Surrogate-model predictions

With ML-predicted r²SCAN+rVV10, we obtain for cubic LaMg (100) covered by orthorhombic Nb2C (011) an interface separation energy of 2.34 J/m².

With ML-predicted r²SCAN+rVV10, we obtain for cubic PbSe (100) covered by cubic PtAl (100) (remark: this method failed a lab check: work of separation) an interface separation energy of 1.07 J/m².

Calculations on hexagonal AlTi4N3 (0001) covered by hexagonal Ta2GaC (0001) with ML-predicted r²SCAN+rVV10 yield an interface separation energy of 6.12 J/m².

Calculations on cubic SmRh (110) covered by hexagonal TiSe (10-10) with ML-predicted r²SCAN+rVV10 yield an interface separation energy of 1.86 J/m².

Calculations on orthorhombic HfSi2 (001) covered by hexagonal Ho (10-10) with ML-predicted r²SCAN+rVV10 yield an interface separation energy of 3.1 J/m².

With ML-predicted r²SCAN+rVV10, we obtain for orthorhombic Ag2SO4 (011) covered by tetragonal InGaP2 (100) [zincblende (110)] an interface separation energy of 1.28 J/m².

Calculations on cubic LaZn (100) covered by orthorhombic Ir2Si (001) with ML-predicted r²SCAN+rVV10 yield an interface separation energy of 3.52 J/m².

With ML-predicted r²SCAN+rVV10, we obtain for P63/mmc Be(10-11) on F-43m GaAs(111)A (remark: this method failed a lab check: work of separation) an interface separation energy of 1.23 J/m².

With ML-predicted r²SCAN+rVV10, we obtain for cubic ZnSe2 (110) covered by tetragonal Ni3P (110) (remark: this method failed a lab check: work of separation) an interface separation energy of 1.44 J/m².

Calculations on cubic ThN (111) covered by cubic LaRu2 (111) with ML-predicted r²SCAN+rVV10 yield an interface separation energy of 2.35 J/m².

With ML-predicted r²SCAN+rVV10, we obtain for cubic ThSe (100) covered by orthorhombic AuSn4 (110) an interface separation energy of 1.65 J/m².

With ML-predicted r²SCAN+rVV10, we obtain for Pm-3m CuAu3(111) on P63/mmc Pt2B(0001) an interface separation energy of 3.47 J/m².